ML estimates for known or invented materials.

According to ML-r2SCAN meta-GGA, Zr<sub>6</sub>AuC<sub>4</sub> (Cmcm, no. 63) has an ω<sub>p</sub>,min of 1.82 eV.
According to ML-r2SCAN meta-GGA, Sc3MoAl8 (R3m) has an ω<sub>p</sub>,min of 2.05 eV.
According to ML-r2SCAN meta-GGA, ScPt<sub>2</sub>Al<sub>9</sub> (P-4m2, no. 115) has an ω<sub>p</sub>,min of 2.84 eV.
At the ML-r2SCAN meta-GGA level, Pd<sub>2</sub>GaZnSr<sub>8</sub> (No. 65) shows an ω<sub>p</sub>,min of 1.79 eV.
According to ML-r2SCAN meta-GGA, BaMnScTe3 (Cmcm) has an ω<sub>p</sub>,min of 1.00 eV.
According to ML-r2SCAN meta-GGA, LaMgZn (P-62m, no. 189) has an ω<sub>p</sub>,min of 2.40 eV.
At the ML-r2SCAN meta-GGA level, Zn<sub>2</sub>Sn (Cmcm, no. 63) shows an ω<sub>p</sub>,min of 7.47 eV.
At the ML-r2SCAN meta-GGA level, Sc<sub>6</sub>IrRh<sub>5</sub> (R3m, no. 160) shows an ω<sub>p</sub>,min of 4.12 eV.
At the ML-r2SCAN meta-GGA level, Hf12InCuSn2 (P4/mmm) shows an ω<sub>p</sub>,min of 2.62 eV.
At the ML-r2SCAN+rVV10 level, IrV<sub>2</sub>Se<sub>6</sub> (P-1, no. 2) shows an ω<sub>p</sub>,min of 0.28 eV.
According to ML-r2SCAN+U, NaSiTc2O8 (C2/m) has an ω<sub>p</sub>,min of 0.31 eV.
According to ML-r2SCAN meta-GGA, CaCo2RuP (Imma) has an ω<sub>p</sub>,min of 2.15 eV.